# Learned estimates of DFT results for real and hypothetical materials

SrYAgSe2S (space group Cmcm, No. 63), Ag vacancy by ML-r²SCAN+rVV10 with HSE06 band edges (remark: further charges may be stable) -> transition level above valence band (+1/0) 0.17 eV
LaPrBrCl5 (space group P63/m), Mg on Pr's site by ML-r²SCAN+rVV10 with HSE06 band edges (remark: further charges may be stable; 4f levels left out) -> transition level above valence band (+1/0) 1.12 eV
Ga4Sb3As (space group I-42m, No. 121), Sn substituting for Ga by ML-DFT-HSE06 (remark: further charges may be stable) -> transition level above valence band (+1/0) 0.86 eV
Bi2OSe2 (space group P4/nmm), Se vacancy by ML-DD-RSH-CAM (remark: further charges may be stable) -> transition level above valence band (+1/0) 0.98 eV
MnCd7Se8 (manganese cadmium selenide) (space group Pnnm, No. 58), antisite Se on the Cd sublattice by ML-r²SCAN+rVV10 with HSE06 band edges (remark: further charges may be stable) -> transition level above valence band (+1/0) 0.40 eV
PtIn6Ge2O9 (space group Fm-3m, No. 225), F substituting for O by ML-r²SCAN with HSE06 band edges (remark: further charges may be stable) -> transition level above valence band (+1/0) 2.56 eV
Mg2SnSiAs4 (space group P1), Sn vacancy by ML-r²SCAN with HSE06 band edges (remark: further charges may be stable) -> transition level above valence band (+1/0) 0.64 eV
ZnSnO3 (zinc metastannate) (space group R-3, No. 148), I substituting for O by ML-DFT-HSE06 (remark: further charges may be stable) -> transition level above valence band (+1/0) 3.33 eV
AgInSeS (space group Cc, No. 9), Ce substituting for Ag by ML-DFT-HSE06 (remark: further charges may be stable) -> transition level above valence band (+1/0) 1.19 eV
HfO2 (hafnium oxide) (space group P21/c, No. 14), O vacancy by ML-PBE0 (remark: further charges may be stable) -> transition level above valence band (+1/0) 4.50 eV
GeSiO4 (space group P3121, No. 152), N substituting for O by ML-r²SCAN with HSE06 band edges (remark: further charges may be stable) -> transition level above valence band (+1/0) 1.39 eV
SrCa(CO3)2 (space group P321, No. 150), O vacancy by ML-r²SCAN with HSE06 band edges (remark: further charges may be stable) -> transition level above valence band (+1/0) 2.51 eV
Mg2CdP2 (magnesium cadmium phosphide) (space group I-42d, No. 122), P vacancy by ML-DD-RSH-CAM (remark: further charges may be stable) -> transition level above valence band (+1/0) 1.65 eV
BS2 (boron disulfide) (space group P21/c, No. 14), Sb substituting for S by ML-DFT-HSE06 (remark: further charges may be stable) -> transition level above valence band (+1/0) 0.79 eV
BaTe3 (barium tritelluride) (space group P-421m, No. 113), Sb substituting for Te by ML-DFT-HSE06 (remark: further charges may be stable) -> transition level above valence band (+1/0) 0.40 eV
Tb3ONSe2 (space group C2/m, No. 12), vanadium substituting for Tb by ML-r²SCAN with HSE06 band edges (remark: further charges may be stable; 4f levels left out) -> transition level above valence band (+1/0) 1.69 eV